crystal  symmetry  functional  estimated band gap [eV]
SrCu₂BTe₄  No. 121  ML-HSE  0.00
Mg₂BeO₃  No. 31  ML-HSE  5.83
Na3AsSe3  P213  ML-HSE  2.84
GaSn2Gd  I-42d  ML-HSE06 with spin-orbit coupling  0.00
Th₄O₆(OH)₄·H₂O  No. 9  ML-DD-r2SCANH with spin-orbit coupling  6.85
MnP₄S₁₂  No. 15  ML-HSE  1.13
Pd5Zn12GaSb12  P-31m  ML-HSEsol  0.00
Sr₂Mg₃S₅  No. 166  ML-evGW0  4.54
Rb₂Sc₂Sb₂S  No. 139  ML-HSE  0.00
Rb₄Na₄Cd₂XeBr₁₄  No. 10  ML-HSE  2.85
V₃SbO₁₀  No. 7  ML-HSE  2.83
SrCuS₂  No. 65  ML-HSE  0.00
RbCuCrSe₃  No. 11  ML-HSE  0.00
AgPo₇Hg₇TcSe₈Te₈  No. 6  ML-HSE  0.09
KTcF₆  No. 166  ML-HSE  1.81
Sc₂Cu₈Bi₁₁Te₂S₂₀  No. 12  ML-HSE  0.00